ML estimates for real and hypothetical materials (not calculations):

| Formula | Symmetry | System | Functional | Variation of the total magnetic moment [μB] |
|---|---|---|---|---|
| Ba2ThZn4 | Fd-3m | neutral Ba vacancy, Ba-rich | ML-r2SCAN meta-GGA | 0.00 |